Machine-learning estimates, not calculations

At the surrogate r²SCAN+rVV10 level, LaSn3(100)/Au(100) shows a work of separation of 2.25 J/m².